Estimates for ideal, clean interfaces

{"formula": "film of cubic LuMg(110) on tetragonal CuGaS2(110)", "xc": "ML-predicted r2SCAN+rVV10", "remark": "this method failed a lab check: work of separation", "interfacial work of separation [J/m²]": 2.4}
{"formula": "film of bcc Cr(111) on tetragonal CuAl2(110)", "xc": "ML-predicted r2SCAN+rVV10", "interfacial work of separation [J/m²]": 3.2}
{"formula": "film of cubic TaIr3(100) on tetragonal LaCuOSe(102)", "xc": "ML-predicted r2SCAN+rVV10", "remark": "this method failed a lab check: work of separation", "interfacial work of separation [J/m²]": 2.5}
{"formula": "film of tetragonal CoPt(100) on fcc Cu(111)", "xc": "ML-predicted r2SCAN+rVV10", "interfacial work of separation [J/m²]": 3.6}
{"formula": "film of TiSi2(001) [Cmcm] on tetragonal SrMoO4(101)", "xc": "ML-predicted r2SCAN+rVV10", "remark": "this method failed a lab check: work of separation", "interfacial work of separation [J/m²]": 0.7}
{"formula": "film of C15 ZrW2(110) on cubic RuAl(110)", "xc": "ML-predicted r2SCAN+rVV10", "interfacial work of separation [J/m²]": 4.8}
{"formula": "film of rhombohedral Bi2Te3(0001) on α-Cr2O3(0001)", "xc": "ML-predicted r2SCAN+rVV10", "interfacial work of separation [J/m²]": 0.5}
{"formula": "film of hexagonal C(0001) on rhombohedral Bi2Se3(0001)", "xc": "ML-predicted r2SCAN+rVV10", "remark": "this method failed a lab check: work of separation", "interfacial work of separation [J/m²]": 0.3}
{"formula": "film of hexagonal Co(10-10) on orthorhombic BaZnF4(110)", "xc": "ML-predicted r2SCAN+rVV10", "remark": "this method failed a lab check: work of separation", "interfacial work of separation [J/m²]": 0.9}
{"formula": "film of orthorhombic V6Si5(010) on rhombohedral KPrO2(10-14)", "xc": "ML-predicted r2SCAN+rVV10", "remark": "this method failed a lab check: work of separation", "interfacial work of separation [J/m²]": 1.1}
{"formula": "film of cubic Ir3Ge7(110) on rhombohedral Sr2NBr(10-14)", "xc": "ML-predicted r2SCAN+rVV10", "remark": "this method failed a lab check: work of separation", "interfacial work of separation [J/m²]": 1.3}
{"formula": "film of rhombohedral BaTiF6(10-10) on orthorhombic Ag2BaSnS4(001)", "xc": "ML-predicted r2SCAN+rVV10", "interfacial work of separation [J/m²]": 0.5}
{"formula": "film of cubic ZrIr3(111) on hexagonal ScAl3C3(0001)", "xc": "ML-predicted r2SCAN+rVV10", "remark": "this method failed a lab check: work of separation", "interfacial work of separation [J/m²]": 2.1}
{"formula": "film of tetragonal CrO2(100) on L12 NbRh3(100)", "xc": "ML-predicted r2SCAN+rVV10", "interfacial work of separation [J/m²]": 2.9}
{"formula": "film of orthorhombic Bi2GeO5(100) on PbFCl-type BaHCl(001)", "xc": "ML-predicted r2SCAN+rVV10", "interfacial work of separation [J/m²]": 0.5}
{"formula": "Pm-3m YbPd(110) on Pm-3m SmRh(111)", "xc": "ML-predicted r2SCAN+rVV10", "interfacial work of separation [J/m²]": 2.4}
{"formula": "film of trigonal NiTe2(0001) on cubic Nb3Sn(111)", "xc": "ML-predicted r2SCAN+rVV10", "interfacial work of separation [J/m²]": 2.4}
{"formula": "film of antiperovskite Sr3BiN(100) on tetragonal SrMoO4(001)", "xc": "ML-predicted r2SCAN+rVV10", "interfacial work of separation [J/m²]": 0.9}
{"formula": "film of orthorhombic NiSi(001) on tetragonal Zr3GeO8(001)", "xc": "ML-predicted r2SCAN+rVV10", "remark": "this method failed a lab check: work of separation", "interfacial work of separation [J/m²]": 2}
{"formula": "film of fcc Th(100) on monoclinic TiO(20-1)", "xc": "ML-predicted r2SCAN+rVV10", "interfacial work of separation [J/m²]": 1.8}
{"formula": "film of cubic Si(110) on orthorhombic ThSe2(100)", "xc": "ML-predicted r2SCAN+rVV10", "interfacial work of separation [J/m²]": 1.1}
{"formula": "film of tetragonal InGaAs2(001) [zincblende (100)] on trigonal BaMg2Sb2(0001)", "xc": "ML-predicted r2SCAN+rVV10", "interfacial work of separation [J/m²]": 1}
{"formula": "film of L12 VIr3(100) on L12 ScRh3(100)", "xc": "ML-predicted r2SCAN+rVV10", "interfacial work of separation [J/m²]": 7.2}
{"formula": "C2/m TaSb2(20-1) on Fm-3m TiN(100)", "xc": "ML-predicted r2SCAN+rVV10", "interfacial work of separation [J/m²]": 1.2}